Ag1 Ga1 S4 Zn2 (110) surface in Pmn2$_1$, orthorhombic
functional: ML-DFT-r2SCAN
VBM depth below vacuum: 6.16 eV

O2 Sr1 (010) surface in Pna2$_1$, orthorhombic
functional: ML-DFT-r2SCAN
VBM depth below vacuum: 3.74 eV

Bi7 Li2 S16 Y3 (010) surface in Pnnm, orthorhombic
functional: ML-r²SCAN+rVV10
VBM depth below vacuum: 5.63 eV

As1 K1 Li1 Na1 (11-20) surface in R3m, rhombohedral
functional: ML-r²SCAN+rVV10
VBM depth below vacuum: 2.78 eV

Dy2MgSe4 in Fd-3m, (111) surface
functional: ML-DFT-r2SCAN
remark: 4f levels left out
VBM depth below vacuum: 4.91 eV

Ba1 S16 Zn15 (10-10) surface in P6$_3$mc, hexagonal
functional: ML-r²SCAN+rVV10
VBM depth below vacuum: 5.74 eV

TiGaO4 in I41md, (100) surface
functional: ML-DFT-r2SCAN
VBM depth below vacuum: 7.14 eV

Ba2 Be2 O6 Th1 (001) surface in C2/m, monoclinic
functional: ML-r²SCAN+rVV10
VBM depth below vacuum: 3.98 eV

MoS3 in R-3, (3-1-21) surface
functional: ML-DFT-r2SCAN
VBM depth below vacuum: 5.38 eV

I1 Nd3 Se4 Si2 Te4 (11-1) surface in C2/c, monoclinic
functional: ML-r²SCAN+rVV10
remark: 4f levels left out
VBM depth below vacuum: 5.68 eV

O7 Sc2 Sn2 (10-1) surface in C2/c, monoclinic
functional: ML-DFT-r2SCAN
VBM depth below vacuum: 7.17 eV

Cl3 Ga2 In1 O6 W1 (001) surface in P2$_1$/m, monoclinic
functional: ML-r²SCAN+rVV10
VBM depth below vacuum: 8.22 eV

Al1 As2 Li1 O5 Ra3 Sc2 (116) surface in I-4m2, tetragonal
functional: ML-DFT-r2SCAN
VBM depth below vacuum: 2.99 eV

La1 Mg3 N3 (310) surface in I4$_1$32, cubic
functional: ML-DFT-r2SCAN
VBM depth below vacuum: 2.89 eV

S11 Sb2 Tl4 (100) surface in C2, monoclinic
functional: ML-DFT-r2SCAN
VBM depth below vacuum: 5.58 eV

full-Heusler Ba$_2$AuSb (111) surface
functional: ML-r²SCAN+rVV10
VBM depth below vacuum: 2.95 eV

As2 Bi2 Pr2 S3 (0001) surface in P-3m1, trigonal
functional: ML-r²SCAN+D4
remark: 4f levels left out
VBM depth below vacuum: 6.09 eV

C3 Ga4 (0001) surface in R-3m, rhombohedral
functional: ML-r²SCAN+rVV10
VBM depth below vacuum: 4.12 eV

Nb2Ga6Ni3O15 in P63/m, (11-20) surface
functional: ML-DFT-r2SCAN
VBM depth below vacuum: 4.59 eV

B2 F2 O7 P2 (001) surface in P-1, triclinic
functional: ML-DFT-r2SCAN
VBM depth below vacuum: 9.15 eV

V2O5 in P4, (001) surface
functional: ML-DFT-r2SCAN
VBM depth below vacuum: 8.60 eV

Cu1 Na2 O8 S2 (001) surface in P-1, triclinic
functional: ML-r²SCAN+U+rVV10
VBM depth below vacuum: 7.20 eV

Fe2 Mo3 O12 (01-12) surface in R-3, rhombohedral
functional: ML-r²SCAN+U
VBM depth below vacuum: 8.42 eV

ordered CaTe$_{0.25}$Se$_{0.75}$ (0001) surface in R3m, rhombohedral
functional: ML-r²SCAN+rVV10
VBM depth below vacuum: 5.24 eV